Estimates, from a fitted model

Columns: ML-estimated melting temperature T_m [K]; ML-estimated volume per atom [Å³]; ML-estimated highest phonon frequency [cm⁻¹]; ML-estimated bulk modulus [GPa]
Rb3EuCl6: 979, 34.9, 254, 16